Properties predicted by machine learning for known or invented materials.

- AgZn3InS5 (P21, monoclinic), for T = 300 K: ML-DFT (r2SCAN) κ_lat without phonon-isotope scattering 3.6 W/m-K